Approximate values from a learned model

When a nitrogen atom occupying an oxygen lattice site (N_O) in magnesium orthosilicate in P2_1/c, #14 (in the growth regime where the defect forms most readily) is calculated with ML-r2SCAN with HSE06 band edges (remark: further charges may be stable), the charge-state -1 formation energy (EF at the VB maximum) is 5.34 eV. We ran ML-r2SCAN with HSE06 band edges on Mg on Sc's site in Bi25ScO39 in P1 (in the growth that favours it most) (remark: further charges may be stable) and found that its charge-state -1 formation energy (EF at the VB maximum) is 1.74 eV. We ran ML-r2SCAN with HSE06 band edges on a hydrogen interstitial (H_i) in Ba2SrWO6 in R-3, #148 (in the growth regime where the defect forms most readily) (remark: further charges may be stable) and found that its charge-state -1 formation energy (EF at the VB maximum) is 5.88 eV. We ran ML-r2SCAN with HSE06 band edges on an oxygen atom occupying a nitrogen lattice site (O_N) in C7H13CoN12 in P-1, #2 (in the growth regime where the defect forms most readily) (remark: further charges may be stable) and found that its charge-state -1 formation energy (EF at the VB maximum) is 4.78 eV. When a hydrogen interstitial (H_i) in CsNaTe in P4/nmm, #129 (in the growth regime where the defect forms most readily) is calculated with ML-r2SCAN+rVV10 with HSE06 band edges (remark: further charges may be stable), the charge-state -1 formation energy (EF at the VB maximum) is 3.73 eV. We ran ML-r2SCAN with HSE06 band edges on Y vacancy in YNiAs in F-43m (in the growth that favours it most) (remark: further charges may be stable) and found that its charge-state -1 formation energy (EF at the VB maximum) is 2.42 eV. We ran ML-r2SCAN with HSE06 band edges on an indium atom occupying a zinc lattice site (In_Zn) in lanthanum zinc titanate in P2_1/c, #14 (in the growth regime where the defect forms most readily) (remark: further charges may be stable) and found that its charge-state -1 formation energy (EF at the VB maximum) is 5.66 eV. We ran ML-r2SCAN+rVV10 with HSE06 band edges on interstitial H in SiSeS in C2/m (in the growth that favours it most) (remark: further charges may be stable) and found that its charge-state -1 formation energy (EF at the VB maximum) is 3.91 eV. We ran ML-r2SCAN+rVV10 with HSE06 band edges on a nitrogen atom occupying a selenium lattice site (N_Se) in Rb2Se2 in P-62m, #189 (in the growth regime where the defect forms most readily) (remark: further charges may be stable) and found that its charge-state -1 formation energy (EF at the VB maximum) is 5.79 eV. When an antimony atom occupying a germanium lattice site (Sb_Ge) in Ag2BeGeS4 in I-4, #82 (in the growth regime where the defect forms most readily) is calculated with ML-r2SCAN with HSE06 band edges (remark: further charges may be stable), the charge-state -1 formation energy (EF at the VB maximum) is 2.83 eV. We ran ML-r2SCAN with HSE06 band edges on a chlorine atom occupying an oxygen lattice site (Cl_O) in SrZn2(AsO4)2 in P2_1/c, #14 (in the growth regime where the defect forms most readily) (remark: further charges may be stable) and found that its charge-state -1 formation energy (EF at the VB maximum) is 5.15 eV. We ran ML-r2SCAN with HSE06 band edges on a lithium atom occupying a magnesium lattice site (Li_Mg) in α-magnesium sulfate (in the growth regime where the defect forms most readily) (remark: further charges may be stable) and found that its charge-state -1 formation energy (EF at the VB maximum) is 2.93 eV. We ran ML-r2SCAN with HSE06 band edges on As on Te's site in Ag2HTe3 in P212121 (in the growth that favours it most) (remark: further charges may be stable) and found that its charge-state -1 formation energy (EF at the VB maximum) is 1.07 eV. When a hydrogen interstitial (H_i) in K2GeS6O21 in P-3, #147 (in the growth regime where the defect forms most readily) is calculated with ML-r2SCAN with HSE06 band edges (remark: further charges may be stable), the charge-state -1 formation energy (EF at the VB maximum) is 5.01 eV. When interstitial Si in CdSiAs2 in I-42d (in the growth that favours it most) is calculated with ML-r2SCAN with HSE06 band edges (remark: further charges may be stable), the charge-state -1 formation energy (EF at the VB maximum) is 4.92 eV. We ran ML-r2SCAN with HSE06 band edges on a sodium atom occupying a barium lattice site (Na_Ba) in barium phosphate in R-3m, #166 (in the growth regime where the defect forms most readily) (remark: further charges may be stable) and found that its charge-state -1 formation energy (EF at the VB maximum) is 2.26 eV. We ran ML-r2SCAN with HSE06 band edges on P on Si's site in SrSiO3 in C2/c (in the growth that favours it most) (remark: further charges may be stable) and found that its charge-state -1 formation energy (EF at the VB maximum) is 6.43 eV. We ran ML-r2SCAN+rVV10 with HSE06 band edges on a hydrogen interstitial (H_i) in hafnium disulfide in P-3m1, #164 (in the growth regime where the defect forms most readily) (remark: further charges may be stable) and found that its charge-state -1 formation energy (EF at the VB maximum) is 3.44 eV. When a zirconium atom occupying a scandium lattice site (Zr_Sc) in YSc3Se6 in P2_1/m, #11 (in the growth regime where the defect forms most readily) is calculated with ML-r2SCAN with HSE06 band edges (remark: further charges may be stable), the charge-state -1 formation energy (EF at the VB maximum) is 1.82 eV. We ran ML-r2SCAN+rVV10 with HSE06 band edges on an iron atom occupying a copper lattice site (Fe_Cu) in CuGaTeSe in Cc, #9 (in the growth regime where the defect forms most readily) (remark: further charges may be stable) and found that its charge-state -1 formation energy (EF at the VB maximum) is 2.44 eV. We ran ML-r2SCAN with HSE06 band edges on an antimony atom occupying a tin lattice site (Sb_Sn) in magnesium metastannate in C2/m, #12 (in the growth regime where the defect forms most readily) (remark: further charges may be stable) and found that its charge-state -1 formation energy (EF at the VB maximum) is 4.71 eV. We ran ML-r2SCAN with HSE06 band edges on Al on Zr's site in ZrGe2O6 in C2/c (in the growth that favours it most) (remark: further charges may be stable) and found that its charge-state -1 formation energy (EF at the VB maximum) is 3.83 eV. When a fluorine self-interstitial (F_i) in rhombohedral gallium fluoride (in the growth regime where the defect forms most readily) is calculated with ML-r2SCAN with HSE06 band edges (remark: further charges may be stable), the charge-state -1 formation energy (EF at the VB maximum) is 6.27 eV. We ran ML-r2SCAN with HSE06 band edges on Al on Hf's site in Ba3HfF10 in Cmcm (in the growth that favours it most) (remark: further charges may be stable) and found that its charge-state -1 formation energy (EF at the VB maximum) is 4.60 eV. When a fluorine atom occupying a tellurium lattice site (F_Te) in Ag2CdGeTe2Se2 in C2, #5 (in the growth regime where the defect forms most readily) is calculated with ML-r2SCAN+rVV10 with HSE06 band edges (remark: further charges may be stable), the charge-state -1 formation energy (EF at the VB maximum) is 2.05 eV. When a gallium vacancy (V_Ga) in BaAl2GaO3F5 in P4_2/nmc, #137 (in the growth regime where the defect forms most readily) is calculated with ML-r2SCAN with HSE06 band edges (remark: further charges may be stable), the charge-state -1 formation energy (EF at the VB maximum) is 8.07 eV. We ran ML-r2SCAN with HSE06 band edges on a copper atom occupying an oxygen lattice site (Cu_O) in HgGe2O5 in P-1, #2 (in the growth regime where the defect forms most readily) (remark: further charges may be stable) and found that its charge-state -1 formation energy (EF at the VB maximum) is 5.18 eV. We ran ML-r2SCAN+rVV10 with HSE06 band edges on an aluminum atom occupying a magnesium lattice site (Al_Mg) in ordered Mg0.75Hg0.25Te in P-43m, #215 (in the growth regime where the defect forms most readily) (remark: further charges may be stable) and found that its charge-state -1 formation energy (EF at the VB maximum) is 3.19 eV. When an antimony vacancy (V_Sb) in ordered Ba0.75Sr0.25ZnSbF in P4, #75 (in the growth regime where the defect forms most readily) is calculated with ML-r2SCAN with HSE06 band edges (remark: further charges may be stable), the charge-state -1 formation energy (EF at the VB maximum) is 2.22 eV. When an aluminum antisite on the boron site (Al_B) in AlHfO2(BO3) in P1, #1 (in the growth regime where the defect forms most readily) is calculated with ML-r2SCAN with HSE06 band edges (remark: further charges may be stable), the charge-state -1 formation energy (EF at the VB maximum) is 7.48 eV. When a hydrogen interstitial (H_i) in Ag2GaBS4 in I-4, #82 (in the growth regime where the defect forms most readily) is calculated with ML-r2SCAN with HSE06 band edges (remark: further charges may be stable), the charge-state -1 formation energy (EF at the VB maximum) is 3.40 eV. We ran ML-r2SCAN with HSE06 band edges on Si on Al's site in Cu2GaAlSe4 in I-42m (in the growth that favours it most) (remark: further charges may be stable) and found that its charge-state -1 formation energy (EF at the VB maximum) is 2.87 eV.